Machine-learning estimates, not calculations

We ran ML-predicted HSE06 on the N vacancy with an interstitial Li atom as its nearest neighbour in alpha-GaN (remark: shallow levels aren't counted) and found that its +1/0 level, VBM-referenced is 2.41 eV.

We ran estimated HSE06 on C on N's site next to In on Si's site in β-Si3N4 (remark: shallow levels aren't counted) and found that its 0/-1 level, VBM-referenced is 2.14 eV.

We ran ML-predicted HSE06 on Be on Si's site next to Sc on Si's site in α-quartz SiO2 (P3221) (remark: shallow levels aren't counted) and found that its transition level above valence band (0/-1) is 2.15 eV.

We ran estimated HSE06 on the Be_La-Br_O complex in rhombohedral LaAlO3 (remark: shallow levels aren't counted) and found that its position of the +4/+2 level above the VBM is 0.44 eV.

When interstitial Be next to interstitial vanadium (V, which isn't a vacancy) in 2H-MoS2 (P63/mmc) is calculated with surrogate HSE06 hybrid DFT (remark: shallow levels aren't counted), the transition level ε(+1/0) measured from the VBM is 1.19 eV.

We ran ML-estimated HSE06 on substitutional zirconium on the aluminum sublattice beside indium in place of one aluminum atom in theta-Al2O3 (remark: shallow levels aren't counted) and found that its 0/-1 level, VBM-referenced is 5.61 eV.

We ran ML-HSE06 on a single Sr atom replacing Al immediately neighbouring the Li-on-Al substitution in wurtzite AlN (remark: shallow levels aren't counted) and found that its location of ε(+1/0) above the valence band edge is 0.88 eV.

We ran ML-predicted HSE06 on the first-neighbour pair formed by Fe at an interstitial site and the V_O defect in sinoite (Si2N2O) (remark: shallow levels aren't counted) and found that its transition level for -1/-2 relative to the VBM is 6.12 eV.

When the nearest-neighbour pair of the Li_i defect and an empty C lattice site in diamond is calculated with estimated HSE06 (remark: shallow levels aren't counted), the E(+1/0) − E_VBM is 0.79 eV.

When a Cu_i interstitial beside a Zr atom occupying a Be site in wurtzite BeO is calculated with ML-HSE06 (remark: shallow levels aren't counted), the ε(-1/-2) referenced to the valence band edge is 8.81 eV.

We ran ML-HSE06 on the In_Si-Sc_Si pair in diamond cubic Si (Fd-3m) (remark: shallow levels aren't counted) and found that its transition level above valence band (+1/0) is 0.17 eV.

We ran surrogate HSE06 on the first-neighbour pair formed by a single N interstitial and the Cr interstitial in monoclinic ZrO2 (P21/c) (remark: shallow levels aren't counted) and found that its E(+4/+3) − E_VBM is 1.45 eV.

When a complex of Sc occupying one Hf site and one Cd atom in place of a host Zr atom at nearest-neighbour separation in HfZrO4 (Pc) (an ordered alloy) is calculated with estimated HSE06 (remark: shallow levels aren't counted), the position of the 0/-1 level above the VBM is 0.94 eV.

We ran surrogate HSE06 on a complex of tin at a zinc site and a Ti_Zn substitution in wurtzite ZnO (remark: shallow levels aren't counted) and found that its +4/+2 level, VBM-referenced is 1.47 eV.

When a Si_O substitution beside barium at a hafnium site in monoclinic HfO2 (P21/c) is calculated with ML-HSE06 (remark: shallow levels aren't counted), the transition level above valence band (-3/-4) is 4.33 eV.

When a Cd_Hf substitution next to zirconium on the silicon site in hafnon (HfSiO4) is calculated with ML-estimated HSE06 (remark: shallow levels aren't counted), the transition level for +1/0 relative to the VBM is 0.31 eV.

When the C_Ce-P_Ce pair in ceria (CeO2) (Fm-3m) is calculated with ML-HSE06 (remark: shallow levels aren't counted), the transition level above valence band (+3/+2) is 0.76 eV.

When the first-neighbour pair formed by C substituting for Ge and an interstitial C atom in diamond-cubic Ge is calculated with surrogate HSE06 (remark: shallow levels aren't counted), the 0/-1 thermodynamic level (from VBM) is 0.73 eV.

We ran ML-predicted HSE06 on substitutional As on the O sublattice paired with a Cl atom occupying an O site in β-Ga2O3 (remark: shallow levels aren't counted) and found that its thermodynamic charge transition level (+2/+1) from the valence band is 2.14 eV.

When a Mn_Al substitution next to a Cu atom at an interstitial site in zinc-blende AlAs is calculated with ML-estimated HSE06 (remark: shallow levels aren't counted), the position of the +1/0 level above the VBM is 0.54 eV.

When the S-on-N substitution immediately neighbouring one Y atom in place of a host B atom in cubic BN is calculated with estimated HSE06 (remark: shallow levels aren't counted), the (+2/+1) level measured from the valence band maximum is 0.13 eV.

When a nearest-neighbor pair of substitutional O on the Sb sublattice and a Nb atom occupying a Ga site in zinc-blende GaSb is calculated with surrogate HSE06 (remark: shallow levels aren't counted), the 0/-1 level relative to the VBM is 0.39 eV.

We ran surrogate HSE06 on a nearest-neighbor pair of interstitial lithium and a missing carbon atom in 3C-SiC (F-43m) (remark: shallow levels aren't counted) and found that its position of the +2/+1 level above the VBM is 1.19 eV.

We ran surrogate HSE06 on the Mg_In-Fe_i pair in zinc-blende InP (F-43m) (remark: shallow levels aren't counted) and found that its +1/0 level relative to the VBM is 0.57 eV.